Estimated by a model fitted to DFT

[ML-DFT-r2SCAN] YOF in R-3m, S migration by the interstitial mechanism, rhombohedral, charge -2: migration barrier = 1.7 eV
[ML-estimated DFT-HSE06] ZnTe in F-43m, N migration by the interstitial mechanism, zinc-blende, charge -2: migration barrier = 1.22 eV
[estimated DFT-r2SCAN] cubic SiC in F-43m, diffusion of interstitial cobalt, 3C, q=+1: migration barrier = 2.74 eV
[ML-predicted DFT-r2SCAN] cubic C in Fd-3m, diffusion of interstitial titanium, diamond-cubic, q=+2: migration barrier = 2.11 eV